Machine-learning estimates for materials that may not exist:

C4H9NO3 (P212121, No. 19) (for T = 300 K) was studied in ML-r²SCAN, where its lattice thermal conductivity κ_pure of isotopically pure material equals 1.49 W/(m·K).
Within ML-r²SCAN, Sr4Cd7Cu2Ag2As6P10 (P1, No. 1) (for T = 300 K) is found to have a lattice thermal conductivity κ_pure of isotopically pure material of 0.83 W/(m·K).
LaCoC2 (P41, No. 76) (temperature: 300) was studied in ML-r²SCAN+rVV10, where its mean κ_lat at 300 K with no phonon–isotope scattering (r2SCAN phonon BTE) equals 11.3 W/(m·K).
Within ML-r²SCAN+rVV10, CsMgInTe3 (Cm, No. 8) (for T = 300 K) is found to have a lattice thermal conductivity κ_pure of isotopically pure material of 0.74 W/(m·K).
Within ML-r²SCAN, C3H7CdNO6 (Pna21, No. 33) (for T = 300 K) is found to have a lattice thermal conductivity κ_pure of isotopically pure material of 1.08 W/(m·K).
Within ML-r²SCAN+rVV10, K2ZrTeSe2 (Cmcm) (at 300 K) is found to have a lattice thermal conductivity κ_pure of isotopically pure material of 0.87 W/(m·K).
Ba2Y2PbS7 (C2/m, No. 12) was studied in ML-r²SCAN+rVV10, where its mean κ_lat at 300 K with no phonon–isotope scattering (r2SCAN phonon BTE) equals 1.71 W/(m·K).
Within ML-r²SCAN, HfTa2O7 (Pnma, No. 62) (temperature: 300) is found to have a mean κ_lat at 300 K with no phonon–isotope scattering (r2SCAN phonon BTE) of 6.2 W/(m·K).
Within ML-r²SCAN, Bi3SbTe6 (P21/m, No. 11) (for T = 300 K) is found to have a lattice thermal conductivity κ_pure of isotopically pure material of 0.54 W/(m·K).
Within ML-r²SCAN+rVV10, RbPuS3 (I213, No. 199) (for T = 300 K) is found to have a lattice thermal conductivity κ_pure of isotopically pure material of 1.08 W/(m·K).
GaCrS3 (Pnma) (at 300 K) was studied in ML-r²SCAN, where its lattice thermal conductivity κ_pure of isotopically pure material equals 18.9 W/(m·K).
Ba3SnSeS3 (R3m, No. 160) was studied in ML-r²SCAN+rVV10, where its mean κ_lat at 300 K with no phonon–isotope scattering (r2SCAN phonon BTE) equals 1.79 W/(m·K).
SnPtN4 (Pnnm) was studied in ML-r²SCAN, where its mean κ_lat at 300 K with no phonon–isotope scattering (r2SCAN phonon BTE) equals 23.1 W/(m·K).
Within ML-r²SCAN, NaBe2InSe4 (P21/m, No. 11) (temperature: 300) is found to have a mean κ_lat at 300 K with no phonon–isotope scattering (r2SCAN phonon BTE) of 1.68 W/(m·K).
Within ML-r²SCAN, BiOF (bismuth oxide fluoride) (R-3, No. 148) (for T = 300 K) is found to have a lattice thermal conductivity κ_pure of isotopically pure material of 1.88 W/(m·K).
Within ML-r²SCAN+rVV10, Sn2Si2Se6 (Pna21, No. 33) is found to have a mean κ_lat at 300 K with no phonon–isotope scattering (r2SCAN phonon BTE) of 0.79 W/(m·K).
GdAlO3 (Pcca) was studied in ML-r²SCAN, where its mean κ_lat at 300 K with no phonon–isotope scattering (r2SCAN phonon BTE) equals 6.8 W/(m·K).
V5Cd6Ga8Fe5S32 (P21, No. 4) (for T = 300 K) was studied in ML-r²SCAN+rVV10, where its lattice thermal conductivity κ_pure of isotopically pure material equals 2.85 W/(m·K).
ZnBe2Se3 (I-4m2, No. 119) (for T = 300 K) was studied in ML-r²SCAN, where its lattice thermal conductivity κ_pure of isotopically pure material equals 26.6 W/(m·K).
Within ML-r²SCAN, Rb2Li2B2O5 (Cmcm) (at 300 K) is found to have a lattice thermal conductivity κ_pure of isotopically pure material of 1.41 W/(m·K).
Li6Ba2MgO6 (R-3, No. 148) (for T = 300 K) was studied in ML-r²SCAN, where its lattice thermal conductivity κ_pure of isotopically pure material equals 2.24 W/(m·K).
Within ML-r²SCAN+U, TiTeO4 (P21/c, No. 14) (for T = 300 K) is found to have a lattice thermal conductivity κ_pure of isotopically pure material of 3.11 W/(m·K).
Sr3In2O5Cl2 (P42/mnm, No. 136) (temperature: 300) was studied in ML-r²SCAN+rVV10, where its mean κ_lat at 300 K with no phonon–isotope scattering (r2SCAN phonon BTE) equals 1.69 W/(m·K).
Within ML-r²SCAN, SrBaS2O8 (R-3) (at 300 K) is found to have a lattice thermal conductivity κ_pure of isotopically pure material of 1.35 W/(m·K).